Approximate values from a learned model:

Task: estimate the ML-r2SCAN+rVV10 with HSE06 band edges result for fcc Au (111) on an α-GaGeTe (0001) substrate (remark: this method failed a lab check).
Answer: n-type Schottky barrier height 0.4 eV

Q: What does ML-r2SCAN+rVV10 with HSE06 band edges give for rhombohedral Y₂C (0001) on a trigonal Cs₂PtC₂ (101̄0) substrate (remark: this method failed a lab check)?
A: The n-type Schottky barrier height is 1.4 eV.

Q: What does ML-r2SCAN+rVV10 with HSE06 band edges give for Imm2 Cu2GeTe3(010) on Fm-3m NaI(100) (remark: this method failed a lab check)?
A: The n-type Schottky barrier height is 2.7 eV.

Q: What does ML-r2SCAN+rVV10 with HSE06 band edges give for α-Al (110) on a cubic RbMnF₃ (111) substrate (remark: this method failed a lab check)?
A: The n-type Schottky barrier height is 2.4 eV.

Task: estimate the ML-r2SCAN+rVV10 with HSE06 band edges result for Pm-3m MgPd(100) on Pnma SrY2O4(100) (remark: this method failed a lab check).
Answer: n-type Schottky barrier height 2.4 eV

Q: What does ML-r2SCAN+rVV10 with HSE06 band edges give for Pnma PdGe(111) on R-3m KLaTe2(0001), fit 3 (remark: this method failed a lab check)?
A: The n-type Schottky barrier height is 1.6 eV.

Task: estimate the ML-r2SCAN+rVV10 with HSE06 band edges result for Fm-3m Pd(100) on Fm-3m CaSe(100) (remark: this method failed a lab check).
Answer: n-type Schottky barrier height 1.1 eV

Q: What does ML-r2SCAN+rVV10 with HSE06 band edges give for Pm-3m TmTl(100) on Fd-3m C(100) (remark: this method failed a lab check; 4f levels left out)?
A: The n-type Schottky barrier height is 4.3 eV.

Q: What does ML-r2SCAN+rVV10 with HSE06 band edges give for AlB2-type YSi₂ (101̄0) on an orthorhombic Bi₂O₂S (110) substrate, lattice match 3 (remark: this method failed a lab check)?
A: The n-type Schottky barrier height is -0.4 eV.

Q: What does ML-r2SCAN+rVV10 with HSE06 band edges give for Fm-3m Al(111) on I4/mmm La2O2Te(103) (remark: this method failed a lab check)?
A: The n-type Schottky barrier height is 1.1 eV.

Task: estimate the ML-r2SCAN+rVV10 with HSE06 band edges result for L12 HfIr₃ (100) on a tetragonal Ba₂SnO₄ (001) substrate (remark: this method failed a lab check).
Answer: n-type Schottky barrier height 0.5 eV

Q: What does ML-r2SCAN+rVV10 with HSE06 band edges give for hexagonal ScB₂ (0001) on a monoclinic HfSe₃ (001) substrate (remark: this method failed a lab check)?
A: The n-type Schottky barrier height is -0.1 eV.

Q: What does ML-r2SCAN+rVV10 with HSE06 band edges give for rhombohedral Bi (011̄2) on a hexagonal MoSe₂ (0001) substrate (remark: this method failed a lab check)?
A: The n-type Schottky barrier height is 0.4 eV.

Q: What does ML-r2SCAN+rVV10 with HSE06 band edges give for C49 ZrSi₂ (010) on a rhombohedral InSe (0001) substrate (remark: this method failed a lab check)?
A: The n-type Schottky barrier height is 0.3 eV.

Task: estimate the ML-r2SCAN+rVV10 with HSE06 band edges result for fcc Ge (111) on a X₁-La₂SiO₅ (100) substrate (remark: this method failed a lab check).
Answer: n-type Schottky barrier height 2.6 eV

Task: estimate the ML-r2SCAN+rVV10 with HSE06 band edges result for cubic ThN (111) on a rhombohedral KSmS₂ (101̄4) substrate, lattice match 2 (remark: this method failed a lab check; 4f levels left out).
Answer: n-type Schottky barrier height 0.3 eV